Estimates, from a fitted model

ML-estimated dielectric constant:
Ga<sub>0.9021</sub>Fe<sub>0.0279</sub>O, 8.9
Ag<sub>2</sub>MoO<sub>3.2</sub>Cr<sub>0.8</sub>, 13.0
BCoSe3, 11.9
Ca2BaWO6, 21.3
B3ErO10Sr4, 10.5
Mg<sub>3</sub>Mn<sub>2</sub>GeS<sub>4</sub>O<sub>19</sub>, 7.2
HoCa<sub>4</sub>Tl<sub>3</sub>O<sub>10</sub>, 17.5
Ba<sub>5</sub>Nb<sub>2</sub>TlP<sub>3</sub>O<sub>19</sub>, 12.8
TlI<sub>0.25</sub>Cl<sub>0.75</sub>, 33.6
Ni3WO6, 13.1
Ba<sub>0.2</sub>CaO<sub>4</sub>Sr<sub>0.8</sub>, 11.6
PrGa<sub>2</sub>O<sub>4</sub>, 14.4
Pd<sub>0.4782</sub>Ti<sub>0.0148</sub>Fe<sub>2.473</sub>O<sub>4</sub>, 18.7
Ba<sub>1.88</sub>Sr<sub>0.12</sub>YNbCe<sub>0.016</sub>O<sub>6.032</sub>, 43.1
NbTiAlO<sub>6</sub> [P4<sub>2</sub>/mnm, #136], 34.7
MgMoO<sub>6</sub>Pb<sub>2</sub>, 76
MgCoP2O7, 7.5
FeLa0.98Tb0.02CoTaO6, 24.6
HfGeO<sub>3</sub>, 14.7
Ho<sub>3</sub>Lu<sub>2</sub>Al<sub>3</sub>O<sub>12</sub> [Ia-3d, #230], 12.0
Ba<sub>2</sub>YbNb<sub>0.98</sub>Ta<sub>0.02</sub>Ce<sub>0.018</sub>O<sub>6.04</sub>, 34.5
DyGeTaO<sub>6</sub>, 19.6
Sr<sub>1.344</sub>Ce<sub>0.04</sub>Nd<sub>0.04</sub>Fe<sub>0.576</sub>CuGe<sub>2</sub>O<sub>7</sub>, 10.5
Re<sub>2</sub>W<sub>2</sub>O<sub>13</sub>, 63